Surrogate-model predictions

Nb₂Se₉(001) (P1̄) on top of ZnAl₂Te₄(100) (I4̄) by ML-predicted r2SCAN+rVV10 → work of separation W_sep 0.22 J m⁻²
interface between La(111) and Pb-terminated PbTiO₃(100) by ML-predicted r2SCAN+rVV10 (remark: this method failed a lab check: a work of adhesion's change between two substrates) → work of separation W_sep 1.42 J m⁻²
interface between Bi(0001) and W₂C(111) by ML-predicted r2SCAN+rVV10 (remark: this method has passed no lab check, and failed one on pairs that react) → work of separation W_sep 1.92 J m⁻²
P63/mmc V2AlC(0001) on Fm-3m CeO2(111) by ML-predicted r2SCAN+rVV10 (remark: this method failed a lab check: work of separation) → work of separation W_sep 3.36 J m⁻²
YH₂(110) (Fm3̄m) on top of LaAlO₃(101̄4) (R3̄c) by ML-predicted r2SCAN+rVV10 (remark: this method failed a lab check: work of separation) → work of separation W_sep 1.6 J m⁻²
Y₃Ge₅(001) (Fdd2) on top of La(110) (Fm3̄m) by ML-predicted r2SCAN+rVV10 → work of separation W_sep 2.45 J m⁻²
MoTe₂(001) (P2₁/m) on top of KBrO₃(112̄0) (R3m) by ML-predicted r2SCAN+rVV10 (remark: this method failed a lab check: work of separation) → work of separation W_sep 0.24 J m⁻²
Cu₂GeTe₃(101) (Imm2) on top of LaH₂(111) (Fm3̄m) by ML-predicted r2SCAN+rVV10 → work of separation W_sep 1.76 J m⁻²
Cmcm NiB(010) on R-3m CuInO2(01-12) by ML-predicted r2SCAN+rVV10 (remark: this method failed a lab check: work of separation) → work of separation W_sep 1.43 J m⁻²
Os(101̄1) (P6₃/mmc) on top of PtCoO₂(0001) (R3̄m) by ML-predicted r2SCAN+rVV10 → work of separation W_sep 6.69 J m⁻²
IrO₂(100) (P4₂/mnm) on top of Ti₂C(110) (Fd3̄m) by ML-predicted r2SCAN+rVV10 → work of separation W_sep 6.86 J m⁻²
MoSi₂(001) (I4/mmm) on top of Sr₃SnO(100) (Pm3̄m) by ML-predicted r2SCAN+rVV10 → work of separation W_sep 2.05 J m⁻²
SnTe(100) (Fm3̄m) on top of GaAs(100) (F4̄3m) by ML-predicted r2SCAN+rVV10 → work of separation W_sep 0.68 J m⁻²
AgLaOS(001) (P4/nmm) on top of GaO₂H(100) (Pnma) by ML-predicted r2SCAN+rVV10 → work of separation W_sep 0.54 J m⁻²
P-6m2 TaN(10-10) on Fm-3m TaC(100) by ML-predicted r2SCAN+rVV10 → work of separation W_sep 1.31 J m⁻²
SiO₂(011̄1) (P3₂21) on top of GaF₃(101̄4) (R3̄c) by ML-predicted r2SCAN+rVV10 → work of separation W_sep 1.72 J m⁻²
PdS₂(001) (Pbca) on top of CaS(100) (Fm3̄m) by ML-predicted r2SCAN+rVV10 → work of separation W_sep 0.61 J m⁻²
interface between NiAl(110) and TaB(101) by ML-predicted r2SCAN+rVV10 (remark: this method has passed no lab check, and failed one on pairs that react) → work of separation W_sep 3.5 J m⁻²
interface between Pd(111) and O-terminated PtCoO₂(0001) by ML-predicted r2SCAN+rVV10 (remark: this method has passed no lab check, and failed one on pairs that react) → work of separation W_sep 2.88 J m⁻²
CdP₂(100) (Pna2₁) on top of AgAlTe₂(110) (I4̄2d) by ML-predicted r2SCAN+rVV10 → work of separation W_sep 0.38 J m⁻²
TmTl(100) (Pm3̄m) on top of CaAg(111) (Cmcm) by ML-predicted r2SCAN+rVV10 → work of separation W_sep 1.83 J m⁻²
Mo(110) (Im3̄m) on top of HoMg(100) (Pm3̄m) by ML-predicted r2SCAN+rVV10 → work of separation W_sep 3.06 J m⁻²
Sc₅Si₃(0001) (P6₃/mcm) on top of AlAs(111)B (F4̄3m) by ML-predicted r2SCAN+rVV10 (remark: this method failed a lab check: work of separation) → work of separation W_sep 2.36 J m⁻²
Mg(101̄1) (P6₃/mmc) on top of PtGe₂(010) (Pnnm) by ML-predicted r2SCAN+rVV10 → work of separation W_sep 1.9 J m⁻²